amorphous Ge₂₁As₁₄Sb₂₀Se₄₅ by ML-r2SCAN+D3 (remark: a learned potential made the glass) -> predicted E_g (without band tails) 1.34 eV
amorphous Sn₁₈S₈₂ by ML-HSE06 (remark: a learned potential made the glass) -> predicted E_g (without band tails) 2.25 eV
amorphous Si₀.₅Al₀.₅O₁.₀₀₆N₀.₄₉₆ by ML-r2SCAN (remark: a learned potential made the glass) -> predicted band gap E_g including band-tail states 3.50 eV
amorphous 61.3La₂O₃–25.8SiO₂–12.9SrO (mol%) by ML-HSE06 (remark: a learned potential made the glass) -> predicted band gap E_g including band-tail states 4.94 eV
amorphous Si71Sc15Y14 oxynitride with 30% N by ML-HSE06 (remark: a learned potential made the glass) -> predicted band gap E_g including band-tail states 4.47 eV
amorphous 69.9MgO–20.5Al₂O₃–9.6TiO₂ (mol%) by ML-r2SCAN (remark: a learned potential made the glass) -> predicted band gap E_g including band-tail states 3.45 eV
amorphous 92SiO₂–8SrO (mol%) by ML-HSE06 (remark: a learned potential made the glass) -> predicted band gap E_g including band-tail states 5.65 eV
amorphous Si₀.₉Ta₀.₁O₁.₃₄₂N₀.₄₇₂ by ML-r2SCAN (remark: a learned potential made the glass) -> predicted band gap E_g including band-tail states 2.60 eV
amorphous Ge₃₄Si₉Te₅₇ by ML-HSE06 (remark: a learned potential made the glass) -> predicted E_g (without band tails) 1.32 eV
amorphous As₄₄Sb₈Se₄₈ by ML-r2SCAN+D3 (remark: a learned potential made the glass) -> predicted E_g (without band tails) 1.56 eV
amorphous Sn₃₀As₁₄Se₃₀Te₂₆ by ML-r2SCAN+D3 (remark: a learned potential made the glass) -> predicted E_g (without band tails) 1.16 eV
amorphous Si₀.₆₆La₀.₃₄O₁.₀₅₂N₀.₅₁₈ by ML-HSE06 (remark: a learned potential made the glass) -> predicted band gap E_g including band-tail states 4.36 eV